Learned estimates of DFT results (not first-principles results).

PtO2N2 in R-3m, rhombohedral, Al_O, at the chemical potential limit most favorable to the defect / ML-r2SCAN with HSE06 band edges (remark: further charges may be stable) / formation energy (EF = Eg/2) 6.11 eV